Predictions of a model fitted to DFT for materials that may not exist.

Calculations on hexagonal BNaO2 [P63/mmc, #194] with an ML model of an optimally tuned hybrid with spin-orbit coupling yield a predicted band gap of 8.21 eV.

With ML-HSE06, we obtain for trigonal CHf2SeTe [P3m1, #156] a predicted band gap of 0.00 eV.

Calculations on monoclinic As8Mg2S4Sr12Zr [P2, #3] with ML-HSEsol yield a predicted band gap of 1.68 eV.

Calculations on triclinic ordered Mg0.25Zn1.75In0.75Ga1.25O5 [P1, #1] with ML-HSE06 yield a predicted band gap of 3.10 eV.

With ML-HSE06, we obtain for monoclinic Li2Na2NpTe4 [C2/m, #12] a predicted band gap of 1.30 eV.

Calculations on triclinic C15H10KNO5 [P-1, #2] with ML-HSE06 yield a predicted band gap of 3.03 eV.

Calculations on monoclinic Ga4LuO12Y3 [C2/c, #15] with ML-GW (G₀W₀@r²SCAN) yield a predicted band gap of 5.90 eV.

With ML-HSE06, we obtain for monoclinic Cl5IrSn [P21, #4] a predicted band gap of 3.25 eV.

With ML-HSE06, we obtain for orthorhombic O3Sr2Zn [Cmc21, #36] a predicted band gap of 3.74 eV.

Calculations on cubic As6Ca9Ge3Sb4Y2 [P213, #198] with ML-G0W0 with spin-orbit coupling yield a predicted band gap of 1.22 eV.

Calculations on trigonal Br14Cd3Rb6 [P3, #143] with ML-HSE06 yield a predicted band gap of 2.58 eV.

With ML-HSE06, we obtain for monoclinic ordered AgInTe1.5Se0.5 [C2, #5] a predicted band gap of 0.96 eV.

Calculations on Li4Y3LaSe8 [R-3m] with ML-HSE06 yield a predicted band gap of 2.40 eV.

With ML-HSE06, we obtain for tetragonal F4MgPd [I-4, #82] a predicted band gap of 3.56 eV.

Calculations on FeWSeO6 [P21212] with ML-HSE06 yield a predicted band gap of 3.33 eV.

With ML-HSE06, we obtain for monoclinic InLa7O72V24 [C2, #5] a predicted band gap of 4.24 eV.

With ML-GW (G₀W₀@r²SCAN), we obtain for tetragonal H5PdRb3 [P4/mbm, #127] a predicted band gap of 5.02 eV.

Calculations on Li4HOsO6 [C2] with ML-HSE06 yield a predicted band gap of 1.70 eV.

Calculations on LaCu4P2 [R-3m] with ML-HSE06 yield a predicted band gap of 0.00 eV.

With ML-HSE06, we obtain for AlSiSe [P-3m1] a predicted band gap of 1.59 eV.

Calculations on tetragonal Ge3Ir3La2NiP [P42/nnm, #134] with ML-HSE06 yield a predicted band gap of 0.00 eV.

With ML-HSE06, we obtain for triclinic CaGd2Hf2O14S2 [P-1, #2] a predicted band gap of 6.66 eV.

With ML-HSE06, we obtain for orthorhombic Fr2PdSe2 [Immm, #71] a predicted band gap of 1.70 eV.

Calculations on trigonal BaGeSn [P3m1, #156] with ML-HSE06 with spin-orbit coupling yield a predicted band gap of 0.03 eV.

With ML-HSE06, we obtain for C17At13BF2N2O [P-1] a predicted band gap of 1.29 eV.

With ML-HSE06, we obtain for monoclinic K3NbPo3Se [P21, #4] a predicted band gap of 1.57 eV.

With ML-HSE06, we obtain for Cs3Ge2F7 [I4/mmm] a predicted band gap of 3.47 eV.

With ML-HSE06, we obtain for orthorhombic La2Se5Ti [Pnma, #62] a predicted band gap of 1.19 eV.

With ML-HSE06, we obtain for triclinic Al15F32O8Tl [P1, #1] a predicted band gap of 4.61 eV.

With ML-HSE06, we obtain for tetragonal O3Sb2 [P42/n, #86] a predicted band gap of 3.52 eV.

Calculations on monoclinic LaO4V [C2/c, #15] with ML-GW (G₀W₀@r²SCAN) yield a predicted band gap of 5.31 eV.

With ML-HSE06, we obtain for monoclinic LiW8Zr4 [C2/m, #12] a predicted band gap of 0.00 eV.